crystal  symmetry  method  sub-gap reflectivity R
HgBi2As2S19  Pm  ML-r²SCAN and r²SCAN+rVV10  0.193
Sr₂SO₅  C2/m  ML-HSE06 hybrid DFT  0.0536
Mg₄EuKP₅  P1̄  ML-r2SCAN meta-GGA  0.228
MnFrF₄  C2/c  ML-r²SCAN+U and HSE06  0.0484
Ac3Lu13O24  C2  ML-HSE06 hybrid DFT  0.099
UCa₂SrN₄  Pmn2₁  ML-r2SCAN meta-GGA  0.167
Bi3GaTe6  R3m  ML-r²SCAN and r²SCAN+rVV10  0.428
ordered BaTe₀.₈S₀.₂  Immm  ML-HSE06 hybrid DFT  0.147